Properties predicted by machine learning for known or invented materials (not calculations):

Compound	Space group	System	Method	Remark	Result
HSiTb	Cmcm	-	ML-DFT-r2SCAN	4f levels left out	estimated band gap 0.0 eV
CaRh4Sb3(001) surface	P4/mmm	-	ML-BEEF-vdW, on RPBE's structures	-	adsorption energy of CO by BEEF-vdW -0.8 eV
orthorhombic magnesium tin nitride	-	Ni on the Sn site	ML-DFT-HSE06	further charges may be stable	transition level above valence band (0/-1) 1.1 eV
Tc (10-10) [P63/mmc]/GeS2 (001) [P21/c]	-	-	ML-r²SCAN+rVV10 with HSE06 band edges	this method failed a lab check	electron barrier 1.7 eV
AuPt3Si4Zn2	P-4m2	-	ML-DFT-r2SCAN	-	estimated band gap 0.0 eV
Nb7O32SiV8	P1	-	ML-r²SCAN+U	-	hole mass 9 m_e
non-crystalline (ZrO2)0.42(HfO2)0.24(ZnO)0.22(WO3)0.12	-	-	ML-r²SCAN+rVV10	a learned potential made the glass	density 6.7 g/cm³
1L ZrSe3 in contact with TiTe2	-	-	ML-r²SCAN+rVV10	-	unrelaxed work of separation 0.3 J/m²